Estimated by a model fitted to DFT

compound & method & remark & interfacial work of separation [J/m^2] \\
\hline
YCu$_5$(0001) on top of PbSe(110) & ML-predicted r²SCAN+rVV10 & this method failed a lab check: work of separation & 1.5 \\
ZrB$_{12}$(111) on top of SiC$_2$N$_4$(111) & ML-predicted r²SCAN+rVV10 & this method failed a lab check: work of separation & 1.4 \\
Nb$_5$Si$_3$(101) on top of RbAgO(101) & ML-predicted r²SCAN+rVV10 & this method failed a lab check: work of separation & 2.1 \\
TiB(001) on top of VN(100) & ML-predicted r²SCAN+rVV10 & - & 4.4 \\
monoclinic MoO$_2$(10$\bar{1}$) on top of V$_3$B$_2$(100) & ML-predicted r²SCAN+rVV10 & - & 3.4 \\
TiW(100) [bcc (100)] on top of ZnSb$_2$O$_6$(100) & ML-predicted r²SCAN+rVV10 & this method failed a lab check: work of separation & 4.4 \\
LiPb(11$\bar{2}$0) on top of tetragonal PbTiO$_3$(100) & ML-predicted r²SCAN+rVV10 & this method failed a lab check: work of separation & 1.3 \\
HoS(100) on top of tetragonal MoO$_2$(001) & ML-predicted r²SCAN+rVV10 & - & 1.9 \\